Machine-learning estimates, not calculations

## hafnium(IV) oxide [Pca21], substitutional Fe impurity at the Hf site paired with a substitutional La impurity at the Hf site (Fe_Hf–La_Hf)
surrogate HSE06 results
association energy (Fe_Hf′ + La_Hf′ ⇌ (Fe_Hf–La_Hf)′′, positive if bound): 0.06 eV